Properties predicted by machine learning for possibly hypothetical materials (not calculations).

We ran ML-r2SCAN+rVV10 on P-3m1 Hf2N2S(0001) on F-43m AlSb(110) (remark: this method failed a lab check) and found that its separation work is 0.70 J m-2. We ran ML-r2SCAN+rVV10 on InGaP₂(100) [zincblende (110)] with a ThTe(110) overlayer (remark: this method failed a lab check) and found that its separation work is 1.51 J m-2. We ran ML-r2SCAN+rVV10 on P63/mmc V2GaC(0001) on R-3c CaCO3(0001) (remark: this method failed a lab check) and found that its separation work is 1.33 J m-2. When LuTaO₄(11-1) with a TaRu(101) overlayer is calculated with ML-r2SCAN+rVV10 (remark: this method failed a lab check), the separation work is 2.09 J m-2. We ran ML-r2SCAN+rVV10 on Cu₂HgSiSe₄(110) with a PaOBr₃(001) overlayer (remark: this method failed a lab check) and found that its separation work is 0.14 J m-2. When YScO₃(001) with a BeTe(110) overlayer is calculated with ML-r2SCAN+rVV10 (remark: this method failed a lab check), the separation work is 1.80 J m-2. When Mg₃NF₃(100) with a MoC(10-10) overlayer is calculated with ML-r2SCAN+rVV10 (remark: this method failed a lab check), the separation work is 1.28 J m-2. When ZnSe(100) with a GaP(110) overlayer is calculated with ML-r2SCAN+rVV10 (remark: this method failed a lab check), the separation work is 0.77 J m-2. When P63/mmc Ti(10-10) on P42/mnm SnO2(110), fit 2 is calculated with ML-r2SCAN+rVV10 (remark: this method failed a lab check), the separation work is 5.12 J m-2. We ran ML-r2SCAN+rVV10 on t-ZrO₂(001) with a CaF₂(110) overlayer, coincidence cell 3 (remark: this method failed a lab check) and found that its separation work is 0.98 J m-2. When V₃Ge(100) with a Sb(0001) overlayer is calculated with ML-r2SCAN+rVV10 (remark: this method failed a lab check), the separation work is 2.10 J m-2. We ran ML-r2SCAN+rVV10 on Fd-3m La2Zr2O7(110) on Pnma YScO3(100) (remark: this method failed a lab check) and found that its separation work is 1.16 J m-2. When Te(10-10) with a TaP(101) overlayer is calculated with ML-r2SCAN+rVV10 (remark: this method failed a lab check), the separation work is 1.73 J m-2. When Bi₂GeO₅(100) with a Pt₃Si(10-1) overlayer is calculated with ML-r2SCAN+rVV10 (remark: this method failed a lab check), the separation work is 1.64 J m-2. When MgGeN₂(010) with a SrAl₄O₇(110) overlayer is calculated with ML-r2SCAN+rVV10 (remark: this method failed a lab check), the separation work is 2.09 J m-2. When GeSb₂Te₄(0001) with a ZnO(10-10) overlayer is calculated with ML-r2SCAN+rVV10 (remark: this method failed a lab check), the separation work is 0.51 J m-2. We ran ML-r2SCAN+rVV10 on Fm-3m Pt(110) on P63/m Nb3Te4(10-10), fit 2 (remark: this method failed a lab check) and found that its separation work is 2.68 J m-2. When Si(110) with a La₂O₂Se(0001) overlayer, coincidence cell 2 is calculated with ML-r2SCAN+rVV10 (remark: this method failed a lab check), the separation work is 1.25 J m-2. We ran ML-r2SCAN+rVV10 on Sr₃As₄(010) with a Cs₂S(001) overlayer (remark: this method failed a lab check) and found that its separation work is 0.49 J m-2. We ran ML-r2SCAN+rVV10 on polar orthorhombic ZrO₂(100) with a MgF₂(100) overlayer (remark: this method failed a lab check) and found that its separation work is 1.77 J m-2. When Pm-3m ScF3(110) on Fd-3m Co3O4(110) is calculated with ML-r2SCAN+rVV10 (remark: this method failed a lab check), the separation work is 1.81 J m-2. We ran ML-r2SCAN+rVV10 on ZrSe₂(0001) with a hexagonal GaN(10-10) overlayer (remark: this method failed a lab check) and found that its separation work is 0.45 J m-2. When P43212 Y2Ge2O7(100) on I-42d CuInTe2(103) is calculated with ML-r2SCAN+rVV10 (remark: this method failed a lab check), the separation work is 0.94 J m-2. When Fm-3m SrF2(111) on P4/mmm K2PdCl4(100) is calculated with ML-r2SCAN+rVV10 (remark: this method failed a lab check), the separation work is 0.19 J m-2.